Surrogate-model predictions (not first-principles results).

Calculations on amorphous silicon lanthanum oxynitride (Si$_{0.93}$La$_{0.07}$O$_{0.094}$N$_{1.247}$) with ML-r²SCAN+rVV10 (remark: a learned potential made the glass) yield a formation energy of -1.25 eV/atom.

Calculations on a-Hf$_{0.65}$Al$_{0.23}$Ge$_{0.12}$O$_{1.89}$ with ML-r²SCAN+rVV10 (remark: a learned potential made the glass) yield a formation energy of -3.38 eV/atom.

Calculations on amorphous As3In50S47 with ML-r²SCAN+rVV10 (remark: a learned potential made the glass) yield a formation energy of -0.53 eV/atom.

With ML-DFT (r2SCAN), we obtain for Fe$_{0.75}$Ni$_{0.15}$Ti$_{0.1}$ amorphous alloy (remark: a learned potential made the glass) a formation energy of 0.05 eV/atom.

Calculations on a-Si$_{0.54}$Ge$_{0.46}$ (mass density 2.718 g cm⁻³) with ML-r²SCAN+rVV10 (remark: a learned potential made the glass) yield a formation energy of 0.29 eV/atom.

With ML-r²SCAN+rVV10, we obtain for a-Se$_{0.43}$Ti$_{0.28}$Sb$_{0.23}$S$_{0.06}$ (remark: a learned potential made the glass) a formation energy of -0.68 eV/atom.

Calculations on amorphous Co58Si32Li10 oxide with ML-r²SCAN+rVV10 (remark: a learned potential made the glass) yield a formation energy of -2.27 eV/atom.

Calculations on a-As$_{0.47}$Se$_{0.37}$In$_{0.16}$ with ML-r²SCAN+rVV10 (remark: a learned potential made the glass) yield a formation energy of -0.16 eV/atom.

With ML-r²SCAN+rVV10, we obtain for amorphous Ag38Al37Zn25 oxide (remark: a learned potential made the glass) a formation energy of -1.96 eV/atom.

Calculations on a-Te$_{0.83}$In$_{0.06}$S$_{0.06}$As$_{0.05}$ with ML-r²SCAN+rVV10 (remark: a learned potential made the glass) yield a formation energy of 0.05 eV/atom.

Calculations on a-In$_{0.55}$Ga$_{0.21}$Sn$_{0.13}$Ta$_{0.11}$O$_{1.68}$ with ML-r²SCAN+rVV10 (remark: a learned potential made the glass) yield a formation energy of -2.00 eV/atom.

With ML-r²SCAN+rVV10, we obtain for amorphous Mg70W17Si8Ga5 oxide (remark: a learned potential made the glass) a formation energy of -2.73 eV/atom.